Machine-learning estimates, not calculations

[surrogate r2SCAN+rVV10] PtCoO2(0001) [R-3m] on SrTl(111) [Pm-3m]: work of separation W_sep = 3.5 J/m2
[surrogate r2SCAN+rVV10] Ru(10-10) [P63/mmc] on MgAu(110) [Pm-3m]: work of separation W_sep = 3.4 J/m2
[surrogate r2SCAN+rVV10] Ag(100) [Fm-3m] on TaNi2(001) [I4/mmm]: work of separation W_sep = 2.9 J/m2
[surrogate r2SCAN+rVV10] Ni3Ge(111) [Pm-3m] on BaMg2P2(0001) [P-3m1] (remark: this method failed a lab check: work of separation): work of separation W_sep = 1.6 J/m2